Estimates, from a fitted model

pretty sure the ML-estimated indentation hardness of mercury gadolinium copper sulfide (HgGdCuS3) is 2.45 GPa

potassium sodium bismuth sulfide (KNa2BiS3) displays an ML-estimated microhardness of 0.93 GPa.